Approximate values: calculated results with some random noise added.

For the binding energy (positive if they attract) (between neutral defects) of a Zr_Al-Hf_Al pair in wurtzite aluminum nitride (No. 186), approximate DFT-HSE06 yields 0.91 eV.
The approximate r²SCAN with HSE06 band edges value of the electron barrier for VSn2 deposited on ZnO(0001) (remark: this method failed its lab check) is about -1.0 eV.
For the migration barrier (in all three dimensions) for Mg migration by the interstitial mechanism in BN (F-43m, zinc-blende, charge +2), the approximate DFT-r2SCAN value is about 1.2 eV.
The approximate HSE06 + spin-orbit coupling value of the segregation energy from the bulk for the Al dopant occupying Si site 2 in plane 1 of an amorphous Ti0.62Si0.38 contact to Si (3 Ti and 4 Si nearest neighbors, sample 2) is about -1.82 eV.
Turning to the Sn dopant occupying Si site 4 in plane 2 of an amorphous Ti0.50Si0.50 contact to Si (3 Ti and 3 Si nearest neighbors, sample 16), the approximate HSE06 + spin-orbit coupling segregation energy from the bulk amounts to about -0.7 eV.
Estimated metastable transition level below conduction band (+6/+5) for a Cu_i-S_O pair in monoclinic hafnium oxide (remark: S_O–Cu_i(+6) may not be converged; a level of S_O–Cu_i may be missing) (approximate DFT-HSE06): 4.70 eV.
